Calculated results with some random noise added

4H-carborundum, pair made of Ga replacing Si and a Si-on-C antisite defect | approximate DFT-HSE06 (remark: Ga_Si–Si_C(+5) can rearrange into a lower defect; Ga_Si–Si_C(+5) may not be converged; Ga_Si–Si_C(+1) can rearrange into a lower defect; Ga_Si–Si_C can rearrange into a lower defect) | (+5/+1) defect level above the top of the valence band 0.09 eV